Output of a DFT surrogate for real and hypothetical materials (not simulated directly).

With ML-HSE06 with spin-orbit coupling where it matters, over all directions, we obtain for ThCeSe6 (Pm, no. 6) (carriers: electrons) an effective mass of electrons of 4 m_e.
Calculations on BaMnGe (Cmce, no. 64) with ML-r2SCAN yield a direction-averaged coefficient of linear thermal expansion (CLTE) at 300 K of 15 ppm/°C.
Calculations on a-(Al2O3)0.393(Y2O3)0.327(La2O3)0.15(SiO2)0.131 with an ML model of a learned potential yield a density (d) of 4.4 g/cc.
Calculations on P21/c Pb2O3(10-1) on Fd-3m Ge(110) with ML-r2SCAN+rVV10 (remark: this method failed a lab check) yield a W_sep of 2.3 J m-2.
With ML-HSE06, we obtain for Li2MgF4 (Pbam) a predicted E_gap of 10.0 eV.
With ML-r2SCAN, quasi-harmonic to first order, we obtain for Ti6Al2CN (Amm2, no. 38) a mean linear thermal expansion coefficient at 300 K from r2SCAN of 7 ppm/°C.
With ML-r2SCAN, we obtain for Ba2Y2O5(100) surface (Pbam, no. 55) (from the bulk band edges) an IP of 4.0 eV.
With ML-r2SCAN, we obtain for LaGa2Si (P4/mmm) a Drude plasma energy ħΩ_p of 6.7 eV.
Calculations on the (111) surface of NiP3 (Pm-3m) with ML-r2SCAN yield a ΔE_CH3* (r2SCAN) of 0.4 eV.
With ML-r2SCAN+U, we obtain for Na8Cu5GeAs2O13 (P-1, no. 2) an effective mass of electrons of 2.5 m_e.
Calculations on TaCo8(301) surface (I4/mmm, no. 139) with ML-RPBE yield a CO adsorption energy (RPBE) of -1.6 eV.
With ML-HSE06, we obtain for Ni on Zn's site in Mg3ZnO4 (P4/mmm) (remark: further charges may be stable) a (0/+) donor level above the valence band of 0.6 eV.
With ML-r2SCAN+U+rVV10 and HSE06, we obtain for LiVHP3O10 (P-1, no. 2) an ε_∞ of 2.7.
With ML-r2SCAN with HSE06 band edges, we obtain for SrVO3 deposited on β-Ga2O3(-201) (remark: this method failed a lab check) an n-type barrier height of 0.5 eV.
Calculations on V3SiGe2Sb4Te5 (P2/m) with ML-r2SCAN yield a shear modulus of elasticity of 35 GPa.
With ML-r2SCAN, we obtain for the (10-1) surface of Mg3Cr2O9 (P21/m) an IP of 7.4 eV.